Neural-network predictions for materials that may not exist:

* monolayer Sb2Te3 on ZrN(100): ML-r2SCAN+rVV10 with HSE06 band edges (remark: this method failed a lab check) electron Schottky barrier -0.4 eV
* Pt₃Ti/a-SiO₂ gate stack: ML-r2SCAN (remark: a learned potential made the glass; this method failed a lab check) effective metal work function 4.7 eV
* Hf2CAu in P63/mmc, (10-11) surface: ML-r2SCAN vacuum work function 3.8 eV
* trigonal Li₇Ga₃C₁₈ in P3m1: ML-r2SCAN ħω_p 3.8 eV
* amorphous Ge35As16Se30S19: ML-r2SCAN+D3 (remark: a learned potential made the glass) formation energy per atom -0.1 eV/atom
* In(101) on Pt-ended PtCoO2(0001) (delafossite structure): ML-r2SCAN+rVV10 (remark: this method failed a lab check) work of interfacial separation per unit area 4.1 J m⁻²
* monolayer WSSe (S side down) on IrTe2: ML-r2SCAN+rVV10 unrelaxed separation energy per unit area 0.3 J m⁻²
* SrLaAu2Si2 in P-3m1, (01-12) surface: ML-r2SCAN vacuum work function 3.5 eV
* β-Ga₂O₃(100) with a V₅Si₃ overlayer: ML-r2SCAN with HSE06 band edges (remark: this method failed a lab check) electron Schottky barrier 0.3 eV
* trigonal In₃Al₃PbSi₂O₁₄ in P321, Hᵢ: an ML model of the study of a defect (r2SCAN, against HSE06's band edges) (remark: further charges may be stable) defect formation energy (DFE) with EF at the center of the band gap, under defect-favoring growth conditions 0.4 eV
* tetragonal zinc tin nitride in I4̄2d, vanadium on the Sn site: ML-r2SCAN with HSE06 band edges (remark: further charges may be stable) transition level ε(0/-) measured from the VBM 1.5 eV
* Co3ZnC in Pm-3m, (111) surface: ML-r2SCAN vacuum work function 5.1 eV
* Sr18Hf2TaZn7Sn3 in Immm: ML-r2SCAN E_form -0.2 eV/atom
* orthorhombic Rb₂KGaAs₂ in Ibam: ML-r2SCAN+rVV10 E_form -0.6 eV/atom
* CdₓMg₁₋ₓSe (x = 0.1875)/GaAs₁₋ₓPₓ (x = 0.3125) heterojunction, pseudomorphic on In₀.₁₂₅Al₀.₈₇₅As(001): ML-HSE06 with spin–orbit coupling (remark: this method failed a lab check) ΔEc (GaAs₀.₆₈₇₅P₀.₃₁₂₅ relative to Cd₀.₁₈₇₅Mg₀.₈₁₂₅Se) -0.1 eV
* tetragonal TaAlMoS₃O₃ in P4/mmm: ML-r2SCAN+U effective hole mass 1.0 m_e